compound & symmetry & system & theory & remark & energy of defect formation with the Fermi level at the gap centre [eV] \\
\hline
rhombohedral MgGa$_4$Sb$_4$Se & R3m & Sb-site Te (Te$_{Sb}$), defect formation energy minimized over growth conditions & ML-r2SCAN+rVV10 with HSE06 band edges & further charges may be stable & 0.54 \\